Compound  Functional  Remark  low-frequency dielectric constant
amorphous Ir52Si48 oxide  ML-DFT (r2SCAN)  a learned potential made the glass  7.7
amorphous Zn₀.₅₄Ta₀.₃₄Ga₀.₁₂O₁.₅₇  ML-DFT (r2SCAN)  a learned potential made the glass  15.5
amorphous Si₀.₄₆Ba₀.₃K₀.₂₄O₁.₃₄  ML-DFT (r2SCAN)  a learned potential made the glass  9.3
amorphous 82.3ZnO·11.4Ga₂O₃·2.9In₂O₃·3.4SnO₂  ML-DFT (r2SCAN)  a learned potential made the glass  12.6
amorphous Si33Hf31W24Sn12 oxide  ML-DFT (r2SCAN)  a learned potential made the glass  9.0
amorphous Pb24Te54Se18S4  ML-DFT (r2SCAN)  a learned potential made the glass  35.0
amorphous Ga₁₃Ge₂₆Se₃₃Te₂₈  ML-DFT (r2SCAN)  a learned potential made the glass  17.7
amorphous Ga₀.₅₅W₀.₂₁Al₀.₁₉Sn₀.₀₅O₁.₈₄  ML-DFT (r2SCAN)  a learned potential made the glass  10.1
amorphous Hf₀.₈₁Si₀.₁₅Al₀.₀₄O₁.₉₈  ML-DFT (r2SCAN)  a learned potential made the glass  15.7
amorphous Si52Ta40Mg8 oxide  ML-DFT (r2SCAN)  a learned potential made the glass  8.3
amorphous In₂₁P₅₁Te₂₈  ML-DFT (r2SCAN)  a learned potential made the glass  21.1
amorphous Ge40Te39Se21  ML-DFT (r2SCAN)  a learned potential made the glass  21.1
amorphous Ge₀.₄₄Zr₀.₃₂Si₀.₂₄O₂  ML-DFT (r2SCAN)  a learned potential made the glass  9.0
amorphous Zn₀.₅₄In₀.₄₆O₁.₂₃  ML-DFT (r2SCAN)  a learned potential made the glass  14.4
amorphous Al44Y43Nb13 oxide  ML-DFT (r2SCAN)  a learned potential made the glass  15.3
amorphous Hf63Zr19Al9Si9 oxide  ML-DFT (r2SCAN)  a learned potential made the glass  17.4